Approximate values from a learned model (not simulated directly).

Task: estimate the ML-r2SCAN meta-GGA result for LaSr7 (space group Fm-3m).
Answer: bulk modulus 12.9 GPa